Surrogate-model predictions

ML-estimated r²SCAN+rVV10 run on RbErS2(10-11) [R-3m] covered by RbSmS2(10-11) [R-3m] finished: interfacial work of separation = 1.07 J/m2
ML-estimated r²SCAN+rVV10 run on I41/amd TaBO4(110) on Pnma BeAl2O4(100) finished: interfacial work of separation = 1.19 J/m2
ML-estimated r²SCAN+rVV10 run on Pnma Co2Si(001) on Fm-3m CrN(100) (remark: this method failed a lab check: work of separation) finished: interfacial work of separation = 2.06 J/m2
ML-estimated r²SCAN+rVV10 run on CoO-terminated PtCoO2(01−11) (delafossite structure)–CuPd(110) interface (remark: this method has passed no lab check, and failed one on pairs that react) finished: interfacial work of separation = 2.53 J/m2
ML-estimated r²SCAN+rVV10 run on Fm-3m TiC(100) on Pm-3m RuAl(111) finished: interfacial work of separation = 3.25 J/m2
ML-estimated r²SCAN+rVV10 run on YB2(10−11) (aluminium diboride structure)–Sr(001) interface (remark: this method has passed no lab check, and failed one on pairs that react) finished: interfacial work of separation = 1.3 J/m2
ML-estimated r²SCAN+rVV10 run on AlGa3N4(010) [Cm] [wurtzite (11-20)] covered by ZrB12(100) [Fm-3m] (remark: this method failed a lab check: work of separation) finished: interfacial work of separation = 3.29 J/m2
ML-estimated r²SCAN+rVV10 run on HoTl(110) [Pm-3m] covered by Gd2BiO2(101) [I4/mmm] finished: interfacial work of separation = 1.63 J/m2
ML-estimated r²SCAN+rVV10 run on ThIr5(0001) [P6/mmm] covered by ZrGe2(010) [Cmcm] finished: interfacial work of separation = 4.58 J/m2
ML-estimated r²SCAN+rVV10 run on In(110) [I4/mmm] covered by WB(001) [I41/amd] finished: interfacial work of separation = 1.87 J/m2
ML-estimated r²SCAN+rVV10 run on SrTiO3(110) [Pm-3m] covered by YTaO4(001) [P2/c] finished: interfacial work of separation = 1.79 J/m2
ML-estimated r²SCAN+rVV10 run on WO3(010) (monoclinic tungsten trioxide structure)–TiN(001) interface (remark: this method failed a lab check: a work of adhesion's change between two substrates) finished: interfacial work of separation = 1.24 J/m2
ML-estimated r²SCAN+rVV10 run on CuRhO2(01-12) [R-3m] covered by GaAs(110) [F-43m] finished: interfacial work of separation = 1.19 J/m2
ML-estimated r²SCAN+rVV10 run on MoS2(0001) [P63/mmc] covered by BaTiSi3O9(0001) [P-6c2] finished: interfacial work of separation = 0.34 J/m2
ML-estimated r²SCAN+rVV10 run on Ti2GaN(0001) [P63/mmc] covered by Co2MnSi(211) [Fm-3m] finished: interfacial work of separation = 4.67 J/m2
ML-estimated r²SCAN+rVV10 run on Li3P(10-10) [P63/mmc] covered by VTc(111) [Pm-3m] (remark: this method failed a lab check: work of separation) finished: interfacial work of separation = 2.39 J/m2